Surrogate-model predictions

According to ML-estimated r2SCAN+rVV10, P63/mmc Sr(10-10) on P21/m Ir4Si5(001) has an ideal work of separation of 2.22 J/m2.

According to ML-estimated r2SCAN+rVV10, Fm-3m Pb(100) on P42/mnm TaO2(100) has an ideal work of separation of 0.46 J/m2.

At the ML-estimated r2SCAN+rVV10 level, a ditungsten carbide (101) (Pbcn)/triiron silicide (111) (Fm-3m) junction shows an ideal work of separation of 5.13 J/m2.

According to ML-estimated r2SCAN+rVV10, the titanium(0001)/BaO-terminated barium stannate (001) interface (remark: this method failed a lab check: a work of adhesion's change between two substrates) has an ideal work of separation of 1.58 J/m2.

According to ML-estimated r2SCAN+rVV10, an aluminum(110) (Fm-3m)/niobium nitride (10-10) (P-6m2) junction has an ideal work of separation of 2.45 J/m2.

According to ML-estimated r2SCAN+rVV10, a tungsten(110) (Pm-3n)/gallium antimonide (110) (F-43m) junction (remark: this method failed a lab check: work of separation) has an ideal work of separation of 2.63 J/m2.

At the ML-estimated r2SCAN+rVV10 level, C2/m TaSb2(20-1) on P63/mmc Ti(10-10) shows an ideal work of separation of 3.27 J/m2.

At the ML-estimated r2SCAN+rVV10 level, Fm-3m Au(111) on P21/m PbTi3O7(101) (remark: this method failed a lab check: work of separation) shows an ideal work of separation of 0.61 J/m2.

According to ML-estimated r2SCAN+rVV10, a copper(100) (Fm-3m)/Rb2PtS2(013) (Immm) junction (remark: this method failed a lab check: work of separation) has an ideal work of separation of 1.23 J/m2.

According to ML-estimated r2SCAN+rVV10, P-4m2 HgCdTe2(100) [zincblende (110)] on Pnma NdScO3(001) has an ideal work of separation of 0.66 J/m2.

At the ML-estimated r2SCAN+rVV10 level, a SmRh(111) (Pm-3m)/titanium(0001) (P6_3/mmc) junction shows an ideal work of separation of 4.08 J/m2.

According to ML-estimated r2SCAN+rVV10, an Ir3Ge7(110) (Im-3m)/Cu2HgSiTe4(110) (I-42m) junction (remark: this method failed a lab check: work of separation) has an ideal work of separation of 1.3 J/m2.

According to ML-estimated r2SCAN+rVV10, a Sc5Si3(0001) (P6_3/mcm)/lanthanum oxide (0001) (P-3m1) junction (remark: this method failed a lab check: work of separation) has an ideal work of separation of 1.51 J/m2.

At the ML-estimated r2SCAN+rVV10 level, a gold(111) (Fm-3m)/Cu3Al(100) (Pmmn) junction shows an ideal work of separation of 2.85 J/m2.

According to ML-estimated r2SCAN+rVV10, a cobalt monoboride (001) (Pnma)/MgMoN2(0001) (P6_3/mmc) junction (remark: this method failed a lab check: work of separation) has an ideal work of separation of 3.01 J/m2.

According to ML-estimated r2SCAN+rVV10, a titanium dioxide (101) (I4_1/amd)/Ge2ON2(110) (Cmc2_1) junction has an ideal work of separation of 1.58 J/m2.